crystal, functional, remark, Schottky barrier height for electrons [eV]
Mn2Ga5–silicon(100) interface, ML-r2SCAN with HSE06 band edges, this method failed a lab check, 0.49